Rough figures, taken from calculations and perturbed at random

When the complex formed by tantalum replacing hafnium and nitrogen replacing oxygen in ferroelectric orthorhombic hafnium(IV) oxide is calculated with approximate DFT-HSE06 (remark: some electrons of N_O–Ta_Hf(-5) may be the host's own; N_O–Ta_Hf(-5) may not be converged; some electrons of Ta_Hf(-4) may be the host's own), the pair binding energy (N<sub>O</sub><sup>-</sup> + Ta<sub>Hf</sub><sup>4-</sup> ⇌ (N<sub>O</sub>-Ta<sub>Hf</sub>)<sup>5-</sup>, energy cost of separating the pair) is -0.52 eV. We ran approximate DFT-HSE06 on the complex formed by carbon replacing oxygen and carbon replacing oxygen in α-aluminum(III) oxide (space group R-3c) (remark: C_O–C_O(+8) may not be converged; the host may rearrange around C_O–C_O(+8); C_O(+4) may not be converged; a level of C_O–C_O may be missing) and found that its pair binding energy (C<sub>O</sub><sup>4+</sup> + C<sub>O</sub><sup>4+</sup> ⇌ (C<sub>O</sub>-C<sub>O</sub>)<sup>8+</sup>, energy cost of separating the pair) is -1.93 eV.